- Ce3N4 in Cmcm, (130)-oriented surface: ML-DFT-r2SCAN surface energy σ 1.04 J/m^2
- PbTe2Br6 in P-1, (01-1) surface: ML-r²SCAN+rVV10 surface energy σ 0.16 J/m^2
- BaCaBiI in R-3m, (10-14)-oriented surface: ML-DFT-r2SCAN surface energy σ 0.30 J/m^2
- CuPdScInO4 in R3m, (10-14)-oriented surface: ML-r²SCAN+rVV10 surface energy σ 1.27 J/m^2
- Ti5PtSb2 in I4/mcm, (211)-oriented surface: ML-DFT-r2SCAN surface energy σ 1.55 J/m^2
- Ti2MgN in P6_3/mmc, (10-10)-oriented surface: ML-DFT-r2SCAN surface energy σ 1.68 J/m^2
- Ba3MnO4 in Pmm2, (120) surface: ML-DFT-r2SCAN surface energy σ 0.55 J/m^2
- MoHAsO6 in P-31c, (11-24)-oriented surface: ML-r²SCAN+U surface energy σ 0.40 J/m^2
- ZrFeSn in F-43m, (110)-oriented surface: ML-DFT-r2SCAN surface energy σ 1.60 J/m^2
- Ta4ZnGe in P4/mcc, (100)-oriented surface: ML-DFT-r2SCAN surface energy σ 2.55 J/m^2
- Tc3Ni in Pmmn, (001)-oriented surface: ML-DFT-r2SCAN surface energy σ 2.68 J/m^2
- NaScMo2O8 in P-3m1, (0001)-oriented surface: ML-DFT-r2SCAN surface energy σ 0.31 J/m^2